Estimated by a model fitted to DFT

estimated r2SCAN+rVV10 run on I4/mcm Nb5Si3(110) on Fm-3m SnTe(110) (remark: this method failed a lab check: work of separation) finished: work of separation (WoS) = 2.5 J/m2
estimated r2SCAN+rVV10 run on NdPt2(110)/Na3OCl(110) stack (remark: this method failed a lab check: work of separation) finished: work of separation (WoS) = 1.43 J/m2
estimated r2SCAN+rVV10 run on AlF3(10-14)/Tl2PtCl6(110) stack finished: work of separation (WoS) = 0.56 J/m2
estimated r2SCAN+rVV10 run on ZrRh3(100)/TiPtGe(110) stack (remark: this method failed a lab check: work of separation) finished: work of separation (WoS) = 4.27 J/m2
estimated r2SCAN+rVV10 run on CuZn(110)/GaPO4(01−12) (berlinite type) stack (remark: this method failed a lab check: a work of adhesion's change between two substrates) finished: interfacial cleavage energy = 0.81 J/m2
estimated r2SCAN+rVV10 run on HoHg(100)/TaN(10-11) [P-6m2] stack finished: work of separation (WoS) = 3.63 J/m2
estimated r2SCAN+rVV10 run on BaNbO3(110)/Zr5Si3(10-10) stack finished: work of separation (WoS) = 2.41 J/m2
estimated r2SCAN+rVV10 run on YB6(110)/NiAl(110) stack finished: work of separation (WoS) = 2.84 J/m2
estimated r2SCAN+rVV10 run on Ag(001)/ZnO(11−20) (wurtzite type) stack (remark: this method failed a lab check: a work of adhesion's change between two substrates) finished: interfacial cleavage energy = 1.04 J/m2
estimated r2SCAN+rVV10 run on MgCl2(0001)/SrCu2O2(101) stack finished: work of separation (WoS) = 0.31 J/m2
estimated r2SCAN+rVV10 run on bcc W(110)/BP(100) stack (remark: this method failed a lab check: work of separation) finished: work of separation (WoS) = 4.32 J/m2
estimated r2SCAN+rVV10 run on Ta5B6(010)/CuAu(101) stack finished: work of separation (WoS) = 4.02 J/m2
estimated r2SCAN+rVV10 run on HgPo(110)/CuGaSe2(110) stack (remark: this method failed a lab check: work of separation) finished: work of separation (WoS) = 0.61 J/m2
estimated r2SCAN+rVV10 run on Mg2SiO4(101)/Ba2ZnN2(001) stack finished: work of separation (WoS) = 1.73 J/m2
estimated r2SCAN+rVV10 run on Nb(100)/ZrW2(110) stack finished: work of separation (WoS) = 5.17 J/m2
estimated r2SCAN+rVV10 run on hexagonal Co(10-10)/MgAg(110) stack finished: work of separation (WoS) = 2.77 J/m2
estimated r2SCAN+rVV10 run on MgCu2(111)/TaS2(0001) stack finished: work of separation (WoS) = 1.93 J/m2
estimated r2SCAN+rVV10 run on YbSi2(10-11)/VNi3(101) stack finished: work of separation (WoS) = 3.84 J/m2
estimated r2SCAN+rVV10 run on RuAl2(001)/KHoS2(10-14) stack finished: work of separation (WoS) = 1.08 J/m2
estimated r2SCAN+rVV10 run on Fd-3m NdMg2(100) on Pnma PtSi(100) finished: work of separation (WoS) = 3.14 J/m2
estimated r2SCAN+rVV10 run on CaTi2O4(001)/Zr3GeO8(001) stack (remark: this method failed a lab check: work of separation) finished: work of separation (WoS) = 2.12 J/m2
estimated r2SCAN+rVV10 run on MoSi2(001)/Ag2BaGeS4(001) stack (remark: this method failed a lab check: work of separation) finished: work of separation (WoS) = 0.98 J/m2
estimated r2SCAN+rVV10 run on Fm-3m ZrC(100) on I4/mcm Mo5Si3(100) finished: work of separation (WoS) = 3.43 J/m2
estimated r2SCAN+rVV10 run on BaTe3(001)/GeSe(001) stack finished: work of separation (WoS) = 0.31 J/m2
estimated r2SCAN+rVV10 run on LaCuOS(101)/BaCu2S2(001) stack finished: work of separation (WoS) = 1.53 J/m2
estimated r2SCAN+rVV10 run on Pm-3m LaPd3(100) on Pm-3m SrTiO3(100) (remark: this method failed a lab check: work of separation) finished: work of separation (WoS) = 1.62 J/m2
estimated r2SCAN+rVV10 run on Pm-3m VTc(110) on Fm-3m PbF2(110) (remark: this method failed a lab check: work of separation) finished: work of separation (WoS) = 1.28 J/m2
estimated r2SCAN+rVV10 run on Sn(100)/ZrAl3(001) stack finished: work of separation (WoS) = 1.86 J/m2
estimated r2SCAN+rVV10 run on Pnma ZrPtGe(001) on P-3m1 MgAl2C2(0001) (remark: this method failed a lab check: work of separation) finished: work of separation (WoS) = 2.05 J/m2
estimated r2SCAN+rVV10 run on NdSb(100)/Ag2SiO3(001) stack (remark: this method failed a lab check: work of separation) finished: work of separation (WoS) = 1.97 J/m2
estimated r2SCAN+rVV10 run on P21/c NdS2(100) on Fddd Sc2Te3(001) finished: work of separation (WoS) = 0.73 J/m2
estimated r2SCAN+rVV10 run on Fd-3m LaMg2(111) on R-3 MgPSe3(0001) (remark: this method failed a lab check: work of separation) finished: work of separation (WoS) = 2.33 J/m2